Machine-learning estimates, not calculations

surrogate hybrid DFT (HSE06) gives Fe_Al–Fe_Al in aluminum nitride (AlN) a binding energy (positive if they attract) (Fe_Al(0) + Fe_Al(+1) → Fe_Al–Fe_Al(+1)) of 0.12 eV. surrogate hybrid DFT (HSE06) gives interstitial Fe next to interstitial H in monoclinic HfO2 [P21/c] a binding energy (positive if they attract) (Fe_i(+3) + H_i(+1) → Fe_i–H_i(+4)) of -0.56 eV. ML-predicted hybrid DFT (HSE06) predicts that Ga_Sn–Mn_i in α-SnO [P4/nmm, #129] has a binding energy (positive if they attract) (between neutral defects) of 1.21 eV. ML-estimated hybrid DFT (HSE06) predicts that N on O's site next to interstitial Cl in ZrSiO4 [I41/amd] has a binding energy (positive if they attract) (N_O(-1) + Cl_i(-1) → N_O–Cl_i(-2)) of -0.05 eV. estimated hybrid DFT (HSE06) predicts that Ag_Si–C_Si in Si has a binding energy (positive if they attract) (Ag_Si(-1) + C_Si(0) → Ag_Si–C_Si(-1)) of 0.91 eV. surrogate hybrid DFT (HSE06) gives Ba_Zr–Ga_Zr in monoclinic ZrO2 a binding energy (positive if they attract) (between neutral defects) of 1.72 eV. ML-hybrid DFT (HSE06) predicts that Ga on Mo's site next to interstitial O in 2H-MoS2 [P63/mmc] has a binding energy (positive if they attract) (between neutral defects) of 0.34 eV. ML-hybrid DFT (HSE06) gives La_Cd–Sr_Cd in cadmium telluride (CdTe) a binding energy (positive if they attract) (La_Cd(+1) + Sr_Cd(0) → La_Cd–Sr_Cd(+1)) of -0.01 eV.